{"compound": "ScGa/InGaP2(110)", "method": "ML-r2SCAN with HSE06 band edges", "remark": "this method failed a lab check", "n-type Schottky barrier [eV]": 0.64}
{"compound": "TaRh3/InGaP2(001)", "method": "ML-r2SCAN with HSE06 band edges", "remark": "this method failed a lab check", "n-type Schottky barrier [eV]": 0.80}
{"compound": "ZrPt3/F-terminated diamond(111)", "method": "ML-r2SCAN with HSE06 band edges", "remark": "this method failed a lab check", "n-type Schottky barrier [eV]": 0.79}
{"compound": "tantalum monoboride/3C-SiC(001)", "method": "ML-r2SCAN with HSE06 band edges", "remark": "this method failed a lab check", "n-type Schottky barrier [eV]": 0.52}
{"compound": "zirconium trialuminide/gallium nitride (0001)", "method": "ML-r2SCAN with HSE06 band edges", "remark": "this method failed a lab check", "n-type Schottky barrier [eV]": 0.43}
{"compound": "Co2Si on Si(110), with segregated P", "method": "ML-r2SCAN with HSE06 band edges", "remark": "this method failed a lab check", "n-type Schottky barrier [eV]": 0.40}
{"compound": "ScIr on N-terminated diamond(001)", "method": "ML-r2SCAN with HSE06 band edges", "remark": "this method failed a lab check", "n-type Schottky barrier [eV]": 3.51}
{"compound": "trinickel boride/gallium nitride (000-1)", "method": "ML-r2SCAN with HSE06 band edges", "remark": "this method failed a lab check", "n-type Schottky barrier [eV]": 0.70}
{"compound": "ScIr on ZnO(10-10)", "method": "ML-r2SCAN with HSE06 band edges", "remark": "this method failed a lab check", "n-type Schottky barrier [eV]": -0.25}
{"compound": "Y3Au2/germanium(111)", "method": "ML-r2SCAN with HSE06 band edges", "remark": "this method failed a lab check", "n-type Schottky barrier [eV]": 0.38}
{"compound": "TaPd3/H-terminated diamond(110)", "method": "ML-r2SCAN with HSE06 band edges", "remark": "this method failed a lab check", "n-type Schottky barrier [eV]": 4.87}
{"compound": "PdSb on GaSb(001)", "method": "ML-r2SCAN with HSE06 band edges", "remark": "this method failed a lab check", "n-type Schottky barrier [eV]": 0.41}
{"compound": "PtGa2/AlGaSb2(110)", "method": "ML-r2SCAN with HSE06 band edges", "remark": "this method failed a lab check", "n-type Schottky barrier [eV]": 0.49}
{"compound": "Ir2Si on β-Ga2O3(-201)", "method": "ML-r2SCAN with HSE06 band edges", "remark": "this method failed a lab check", "n-type Schottky barrier [eV]": 0.12}
{"compound": "Ag3Sn on ZnTe(110)", "method": "ML-r2SCAN with HSE06 band edges", "remark": "this method failed a lab check", "n-type Schottky barrier [eV]": 1.25}
{"compound": "Hf2Cu on 6H-SiC(000-1)", "method": "ML-r2SCAN with HSE06 band edges", "remark": "this method failed a lab check", "n-type Schottky barrier [eV]": 0.76}